Estimates, from a fitted model

Columns: ML-estimated linear expansion coefficient [10⁻⁶/K]; ML-estimated thermal conductivity λ [W/mK]; ML-estimated melting point [K]
CoC0.94Ge0.06 (Fm-3m, No. 225) is 9.1, 9.2, 1540
MgYAgSe3 is 12.7, 1.03, 1380
In0.0414Al0.9946Ni0.916Pt0.046 is 13.3, 50, 1680
PbSe0.98S0.02 is 19.5, 1.63, 1330
GaS3Sc is 9.8, 3.30, 1414
Ge3(GaO3)4 is 4.3, 7.2, 1661
B2PbO5 (Pnnm, No. 58) is 8.2, 5.7, 1254
Bi(LaS2)3 is 14.3, 0.83, 1698